magnesium orthosilicate in Pnma, F-for-O substitution (F_O); an ML model of the study of a defect (r2SCAN, against HSE06's band edges) (remark: further charges may be stable); defect formation energy E_f (E_F at midgap, most favorable chemical potentials): 0.5 eV